Task: estimate the ML-r2SCAN meta-GGA result for a Cr3Ga/CdTe(001) Schottky junction.
Answer: γ_int 1.60 J/m2

Q: What does ML-r²SCAN+rVV10 give for amorphous niobium tantalum oxynitride (Ta/(Nb+Ta) = 0.11, N/(N+O) = 0.35) (remark: a learned potential made the glass)?
A: The energy of formation from the elements is -2.26 eV atom⁻¹.

Task: estimate the ML-r2SCAN meta-GGA result for amorphous Al47Si36La17 oxynitride with 35% N (remark: a learned potential made the glass).
Answer: estimated electronic gap counting tail states 3.12 eV

Task: estimate the ML-r2SCAN meta-GGA result for a Cu3Co gate electrode on a-ZrO2 (remark: a learned potential made the glass; this method failed a lab check).
Answer: Φ_m,eff 4.14 eV

Task: estimate the ML-r²SCAN+rVV10 result for the (31-1) surface plane of Zr16AsO31 (space group P1, no. 1).
Answer: IP 4.66 eV

Task: estimate the ML-r²SCAN+rVV10 result for amorphous In42Hf25Sn24Ga9 oxide (remark: a learned potential made the glass).
Answer: E 122 GPa

Q: What does ML-r2SCAN meta-GGA give for Hf4C3 (space group Cmmm, no. 65)?
A: The Drude plasma frequency is 3.69 eV.

Task: estimate the ML-r2SCAN meta-GGA result for the Rh–Ba antisite pair in Ba3Rh2In4 (space group C2/m, no. 12) (charge: 0).
Answer: formation energy of a close antisite pair 3.08 eV